Neural-network predictions for materials that may not exist

| compound | space group | system | functional | result |
|---|---|---|---|---|
| Fddd TiGe2(010) on I4/mcm Zr2Si(001), fit 2 | - | - | ML-r²SCAN+rVV10 | contact potential 0.44 eV |
| F4SnSr | C2/m | - | ML-DFT (r2SCAN) | highest phonon frequency 446 cm-1 |
| Zn7Al22O40 | C2 | - | ML-r²SCAN+SOC | conduction spin splitting coefficient α 0.0166 eV Å |
| GaO3SbSr3 | P6_3/mmc | evaluated at temperature T = 300 K | ML-DFT (r2SCAN) | lattice thermal conductivity 3.8 W/(m K) |